ordered YP0.5As0.5 in R-3m, No. 166 / ML-r²SCAN+rVV10 / incompressibility: 87 GPa
amorphous Cr53Al30Ti17 oxide / ML-r²SCAN with HSE06's shift (remark: a learned potential made the glass; this method failed a lab check) / predicted Tauc-plot optical bandgap: 3.83 eV
Cs8Ta2Pb2Se11 in Pnma, No. 62 / ML-r²SCAN+rVV10 / average LTC at 300 K excluding isotope scattering, from r2SCAN Boltzmann transport calculations: 0.240 W/m-K
stannite-type CuZn2InSe4, substitutional magnesium impurity at the copper site (Mg_Cu) / ML-HSE (remark: further charges may be stable) / donor level (0/1+) above Ev: 1.43 eV